P$_{8}$H$_{10}$N$_{2}$O$_{4}$ (P3$_{1}$, No. 144)
functional: ML-r2SCAN+rVV10
DOS effective mass m*$_{DOS}$ (holes): 4.7 m₀

K$_{7}$Fe$_{5}$Se$_{10}$ (Amm2, No. 38)
functional: ML-r2SCAN+rVV10
DOS effective mass m*$_{DOS}$ (holes): 10.7 m₀

AlTiBr7 (Pc)
functional: ML-r2SCAN+rVV10
DOS effective mass m*$_{DOS}$ (holes): 9.1 m₀

ScTaPd$_{2}$Sn$_{2}$ (Pmn2$_{1}$, No. 31)
functional: ML-r2SCAN
DOS effective mass m*$_{DOS}$ (holes): 1.48 m₀

LiGaHfCl$_{6}$ (P$\bar{3}$1c, No. 163)
functional: ML-r2SCAN+rVV10
DOS effective mass m*$_{DOS}$ (holes): 0.80 m₀

FrCdPdF$_{5}$ (Imma, No. 74)
functional: ML-r2SCAN
DOS effective mass m*$_{DOS}$ (holes): 2.83 m₀

Tl2La2LuTe6 (C2/m)
functional: ML-r2SCAN+rVV10
DOS effective mass m*$_{DOS}$ (holes): 0.77 m₀

Cs₉K₆Mn₅H₃₅ (P2)
functional: ML-r2SCAN+U
DOS effective mass m*$_{DOS}$ (holes): 16.7 m₀